Estimated by a model fitted to DFT

formula  method  remark  work of separation [J m-2]
Fm-3m Mg2Ge(110) on F-43m AlP(110)  ML-predicted r2SCAN+rVV10  -  1.05
P63/mmc Co(0001) on Pnma YCuS2(001)  ML-predicted r2SCAN+rVV10  this method failed a lab check: work of separation  1.51